Estimated by a model fitted to DFT

* tetragonal potassium tetrachloroplatinate (001) covered by hexagonal Nb<sub>3</sub>S<sub>4</sub>(10-10): estimated r2SCAN+rVV10 (remark: this method failed a lab check: work of separation) work of separation (WoS) 1.29 J/m^2
* tetragonal YSi$_2$(001) on top of orthorhombic Ba$_2$PdF$_6$(100): estimated r2SCAN+rVV10 (remark: this method failed a lab check: work of separation) work of separation (WoS) 0.99 J/m^2
* Pm-3m ThRh3(100) on I-42d ZnSnAs2(100): estimated r2SCAN+rVV10 (remark: this method failed a lab check: work of separation) work of separation (WoS) 4.03 J/m^2
* Pm-3m TiRe(100) on I4/mcm Hf2Si(001): estimated r2SCAN+rVV10 work of separation (WoS) 5.32 J/m^2
* orthorhombic Gd$_3$GaO$_6$(110) on top of rhombohedral ZnTiO$_3$(10$\bar{1}$4): estimated r2SCAN+rVV10 work of separation (WoS) 1.4 J/m^2
* cubic Ac(110) on top of cubic RuSi(110): estimated r2SCAN+rVV10 (remark: this method failed a lab check: work of separation) work of separation (WoS) 2.9 J/m^2
* Cmcm FeAl6(001) on Im-3m Ta(100): estimated r2SCAN+rVV10 work of separation (WoS) 4.21 J/m^2
* tetragonal TaTe$_4$(100) on top of cubic CdO(100): estimated r2SCAN+rVV10 (remark: this method failed a lab check: work of separation) work of separation (WoS) 0.48 J/m^2